Task: estimate the ML-r2SCAN result for a (010)-oriented surface of HgSc2O6 in Pbcn, #60.
Answer: valence band maximum below the vacuum level 6.57 eV

Q: What does ML-PBEsol give for a (100)-oriented surface of TiMgF6 in C2, #5?
A: The valence band maximum below the vacuum level is 10.14 eV.

Q: What does ML-r2SCAN give for a (010)-oriented surface of TlP3S9 in Cc, #9?
A: The valence band maximum below the vacuum level is 6.21 eV.

Q: What does ML-r2SCAN+rVV10 give for a (110)-oriented surface of RaBe2P2 in I4/mmm, #139?
A: The valence band maximum below the vacuum level is 3.70 eV.

Task: estimate the ML-r2SCAN result for a (110)-oriented surface of ordered CdTe0.2S0.8 in I-4m2, #119.
Answer: valence band maximum below the vacuum level 5.87 eV

Q: What does ML-r2SCAN give for a (100)-oriented surface of CuBi2O4 in C2/m, #12?
A: The valence band maximum below the vacuum level is 4.63 eV.

Q: What does ML-r2SCAN+rVV10 give for a (100)-oriented surface of podlesnoite (BaCa2(CO3)2F2)?
A: The valence band maximum below the vacuum level is 5.80 eV.

Q: What does ML-r2SCAN give for a (001)-oriented surface of Ba8Pt7I28N3Cl in P-421m, #113?
A: The valence band maximum below the vacuum level is 5.81 eV.

Q: What does ML-r2SCAN+rVV10 give for a (111)-oriented surface of C12H18 in P-1, #2?
A: The valence band maximum below the vacuum level is 5.39 eV.

Q: What does ML-r2SCAN+rVV10 give for a (01-15)-oriented surface of AgSbSeS in R3m, #160?
A: The valence band maximum below the vacuum level is 5.10 eV.

Task: estimate the ML-r2SCAN result for a (10-14)-oriented surface of TlScSe2 in R-3m, #166.
Answer: valence band maximum below the vacuum level 4.59 eV

Task: estimate the ML-r2SCAN result for a (331)-oriented surface of Na4Li4PoAs2 in F-43m, #216.
Answer: valence band maximum below the vacuum level 3.09 eV

Task: estimate the ML-r2SCAN result for the (001) surface of Be3Hf2O7 in P-421m.
Answer: valence band maximum below the vacuum level 6.81 eV

Task: estimate the ML-r2SCAN result for the (11-3) surface of GeSmO3F in P21/c (remark: 4f levels left out).
Answer: valence band maximum below the vacuum level 7.04 eV

Task: estimate the ML-r2SCAN result for a (103)-oriented surface of ZrSn3O8 in Immm, #71.
Answer: valence band maximum below the vacuum level 7.51 eV

Q: What does ML-r2SCAN+U give for a (01-15)-oriented surface of AuNaO3 in R-3c, #167?
A: The valence band maximum below the vacuum level is 6.11 eV.